Approximate values from a learned model for known or invented materials (not first-principles results):

crystal, theory, interface energy [J/m²]
Ti₅Te₄ contact on β-Ga₂O₃(-201), ML-r²SCAN, -3.07
Zr2Si on AlGaAs2(110), ML-r²SCAN, 0.56
AuCu contact on c-BN(001), ML-r²SCAN, 4.94
"Nb₂AlC contact on Si(100), with Ag segregated at the interface", ML-r²SCAN, 0.78
Sb contact on AlAs(001), ML-r²SCAN, 0.73
NbRh contact on AlGaSb₂(110), ML-r²SCAN, 0.30
CrP₂ contact on SiGe(110), ML-r²SCAN, 1.28
GdSi on ZnO(10-10), ML-r²SCAN, -2.17